ML estimates for possibly hypothetical materials:

When Mo0.61Si0.39 glass is calculated with ML-r²SCAN (remark: a learned potential made the glass; the modulus is about 15% above a fully relaxed glass's), the modulus of elasticity is 206 GPa.
We ran ML-r²SCAN on the (100) surface of NaNbO3 (P21/c) (from the bulk band edges) and found that its VBM depth below vacuum is 5.69 eV.
When In8Sc5Rb5O21 (P1, #1) is calculated with ML-HSE06, the predicted VBM–CBM gap is 2.98 eV.
When amorphous Te75W15Nb10 oxide is calculated with ML-r²SCAN (remark: a learned potential made the glass), the static k value is 25.5.